Surrogate-model predictions

{"formula": "sinoite (Si2N2O)", "case": "H interstitial and Ga on the N sublattice on neighbouring sites", "xc": "estimated HSE06", "charge-neutral pair binding energy [eV]": 2.69}
{"formula": "La2O3", "case": "Zr_int in the 0 charge state, hexagonal", "xc": "ML-r2SCAN", "activation energy for migration [eV]": 1.14}
{"formula": "tetragonal SrTiO3", "sg": "I4/mcm", "case": "Ni_Sr-F_i complex", "xc": "estimated HSE06", "binding energy (Fermi level at the conduction band's bottom) [eV]": 0.33}
{"formula": "bixbyite Y2O3", "case": "substitutional Ta on the Y site as a nearest neighbour of C substituting for Y", "xc": "ML-predicted HSE06", "remark": "shallow levels aren't counted", "energy of the -3/-4 transition above the valence band top [eV]": 5.48}
{"formula": "zinc-blende AlAs", "case": "interstitial Cl atom immediately neighbouring substitutional In on the Al site", "xc": "ML-HSE06", "binding energy (positive if they attract) (In_Al(0) + Cl_i(+1) → In_Al–Cl_i(+1)) [eV]": 0.1}
{"formula": "zinc-blende SiGe", "case": "substitutional B on the Ge sublattice paired with Cu on the Si site, an ordered alloy", "xc": "ML-predicted HSE06", "binding energy (positive if they attract) (B_Ge(-1) + Cu_Si(0) → B_Ge–Cu_Si(-1)) [eV]": 0.02}
{"formula": "InGaZnO4", "sg": "P2/m", "case": "Be on Zn's site next to Mg on Zn's site, an ordered alloy", "xc": "ML-estimated HSE06", "binding energy of the pair in charge state 0 [eV]": 0.03}
{"formula": "wurtzite GaN", "case": "C on the N sublattice adjacent to one Y atom in place of a host Ga atom", "xc": "ML-HSE06", "pair binding energy at total charge -1 [eV]": -0.43}
{"formula": "alpha-quartz GeO2", "sg": "P3121", "case": "substitutional P on the Ge site with Cl substituting for O as its nearest neighbour", "xc": "ML-predicted HSE06", "remark": "shallow levels aren't counted", "transition level above valence band (+1/0) [eV]": 3.92}
{"formula": "tungstenite (WS2)", "sg": "P63/mmc", "case": "titanium replacing a tungsten atom beside rhenium in place of one tungsten atom", "xc": "surrogate HSE06", "remark": "shallow levels aren't counted", "0/-1 transition level relative to the CBM (downward) [eV]": 1.32}
{"formula": "bixbyite In2O3", "case": "Ge in place of one In atom next to Re in place of one In atom", "xc": "ML-predicted HSE06", "remark": "shallow levels aren't counted", "E_C − ε(+2/+1) [eV]": 0}
{"formula": "wurtzite BeO", "sg": "P63mc", "case": "Sc_Be substitution beside carbon substituting for oxygen", "xc": "ML-predicted HSE06", "binding energy (positive if they attract) (C_O(-2) + Sc_Be(+1) → C_O–Sc_Be(-1)) [eV]": 2.72}
{"formula": "3C-SiC", "sg": "F-43m", "case": "interstitial Fe atom as a nearest neighbour of the S-on-C substitution", "xc": "ML-HSE06", "binding energy (positive if they attract) (between neutral defects) [eV]": 0.06}
{"formula": "HfO2", "sg": "Pca21", "case": "complex of a Br_O substitution and a K interstitial", "xc": "ML-estimated HSE06", "remark": "shallow levels aren't counted", "transition level for -2/-3 relative to the VBM [eV]": 6.07}
{"formula": "bulk hexagonal BN", "case": "Mg at a site normally held by B directly beside Y substituting for B", "xc": "estimated HSE06", "energy released by the reaction Mg_B(+1) + Y_B(+1) → Mg_B–Y_B(+2) [eV]": 1.17}
{"formula": "monoclinic ZrO2", "case": "first-neighbour pair formed by Be at a site normally held by Zr and Si on the Zr sublattice", "xc": "estimated HSE06", "remark": "shallow levels aren't counted", "ε(0/-2) measured down from the conduction band edge [eV]": 3.62}